README: all listed values are machine-learned estimates of what the stated method would give and should not be cited as calculations or measurements. Some random noise has been added.

The short answer is that the ML-predicted r2SCAN work of separation (relaxed separated slabs minus the joined interface, per unit area, with the impurity on its preferred side) for the interface between Pd(001) and W-ended W2B(001) (CuAl2 structure) containing 4.9e14 atoms/cm² of Cr (remark: not checked against measurements) is 4.3 J/m2.
The predicted relaxed separation work for wolframite-type MgWO4(-111) covered first with 6.0e14 Mg atoms per square centimetre and then with Re(0001) (remark: this method failed a lab check: a work of adhesion's change between two substrates), using ML-predicted r2SCAN+rVV10, is about 1.4 J/m².
Checked the ML-predicted r2SCAN relaxed separation energy per unit area for an interface holding S at 9.1 atoms per nm² between Pd(001) and C-ended tungsten carbide-type WC(0001) (remark: not checked against measurements) and got 1.7 J/m2.
The entry for lithium niobate-type LiNbO3(11-20) covered first with 1.17 ML of Cl and then with In(101) (remark: not checked against measurements) records the ML-predicted r2SCAN impurity-modified work of separation as 0.08 J/m².
If ML-predicted r2SCAN+rVV10 is used for a layer of Pd(111) on a substrate of polar orthorhombic hafnia-type ZrO2(210) with 3.4 C atoms per square nanometre sandwiched between them (remark: this method failed a lab check: a work of adhesion's change between two substrates), the resulting work of separation (relaxed, with the impurity staying on whichever surface gives the lower energy) is about 1.5 J/m2.
At the ML-predicted r2SCAN level, the relaxed interfacial work of separation for an interface holding C at 3.5 atoms per nm² between NiAl(110) and α-MoB-type WB(112) (remark: not checked against measurements) is 2.56 J/m2.
ML-predicted r2SCAN | the Zn(0001)/TiSi2(001) (C49 structure) junction incorporating 5.6 Cr atoms per square nanometre (remark: not checked against measurements) | relaxed work of separation (cost per unit area of detaching the film, with the impurity on the more favourable face) | 2.4 J/m2
With exchange and correlation described by ML-predicted r2SCAN, the work of separation for the Al(111)/Ti-ended Mn5Si3-type Ti5Si3(0001) boundary decorated with 2.1 atoms of H per square nanometre (remark: not checked against measurements) is 2.5 J/m².
The predicted relaxed work of separation (cost per unit area of detaching the film, with the impurity on the more favourable face) for a layer of CuZn(110) on a substrate of MgO(110) (rock salt structure) with 10.7 atoms of Mn per square nanometre sandwiched between them (remark: this method failed a lab check: a work of adhesion's change between two substrates), using ML-predicted r2SCAN+rVV10, is 2.4 J/m2.
Evaluating the work of separation for a layer of Pd(001) on a substrate of W2C(111) (ζ-Fe2N structure) with O at 10.2 atoms per nm² sandwiched between them (remark: this method has passed no lab check, and failed one on pairs that react) with ML-predicted r2SCAN+rVV10 gives about 1.43 J/m2.
With exchange and correlation described by ML-predicted r2SCAN+rVV10, the relaxed work of separation (impurity left on the energetically preferred surface) for FeB-type HfSi(111) coated with Ag(001), with S at 2.1 atoms per nm² at the boundary (remark: this method has passed no lab check, and failed one on pairs that react) is 1.52 J/m².
The entry for the Pt(001)/delafossite-type PdCoO2(01-12) stack with 11.6 atoms of C per square nanometre between the layers (remark: not checked against measurements) records the ML-predicted r2SCAN relaxed film-substrate work of separation as about 1.73 J/m².
At the ML-predicted r2SCAN+rVV10 level, the relaxed separation work for the interface between Au(001) and HfO2(-111) (baddeleyite structure) containing 4.6e14 Cl atoms per square centimetre (remark: this method failed a lab check: a work of adhesion's change between two substrates) is 0.61 J/m2.
